Output of a DFT surrogate for real and hypothetical materials (not first-principles results):

tetragonal SrCu$_4$Ga$_2$ (#140) by ML-PBEsol => estimated energy band gap 0.00 eV
monoclinic PdHfTe$_4$ (#11) by ML-r2SCAN+rVV10 => estimated energy band gap 0.00 eV